## orthorhombic Ag3NbS2Se2 [Cmm2], at 300 kelvin
ML-r2SCAN+rVV10 results
cutoff frequency for 90% of the phonon heat transport: 51.2 1/cm

## SrIrNS [R3m], at 300 K
ML-r2SCAN meta-GGA results
cutoff frequency for 90% of the phonon heat transport: 145 1/cm

## rhombohedral octalithium stannate (Li8SnO6) [R-3], at 300 kelvin
ML-r2SCAN meta-GGA results
cutoff frequency for 90% of the phonon heat transport: 209 1/cm

## Sc3Au3Bi4 [I-43d], at 300 K
ML-r2SCAN+rVV10 results
cutoff frequency for 90% of the phonon heat transport: 62.6 1/cm

## tetragonal Cu2ZnTiSe4 [I-42m], at 300 kelvin
ML-r2SCAN meta-GGA results
cutoff frequency for 90% of the phonon heat transport: 68.5 1/cm

## GaSi3N5 [C2/m], at 300 K
ML-r2SCAN meta-GGA results
cutoff frequency for 90% of the phonon heat transport: 306 1/cm

## tetragonal Al4C2SeS [I-4], at 300 kelvin
ML-r2SCAN meta-GGA results
cutoff frequency for 90% of the phonon heat transport: 210 1/cm

## triclinic Sr2BiAlS5 [P-1], at 300 kelvin
ML-r2SCAN+rVV10 results
cutoff frequency for 90% of the phonon heat transport: 134 1/cm

## orthorhombic CdMg3O4 [Pmn2_1], at 300 kelvin
ML-r2SCAN meta-GGA results
cutoff frequency for 90% of the phonon heat transport: 215 1/cm

## orthorhombic HoO(NO3) [Aem2], at 300 kelvin
ML-r2SCAN meta-GGA results
cutoff frequency for 90% of the phonon heat transport: 327 1/cm

## AgNi2AsO6 [R3], at 300 K
ML-r2SCAN+U results
cutoff frequency for 90% of the phonon heat transport: 148 1/cm

## BaCaMgP2 [Cmc21], at 300 K
ML-r2SCAN+rVV10 results
cutoff frequency for 90% of the phonon heat transport: 174 1/cm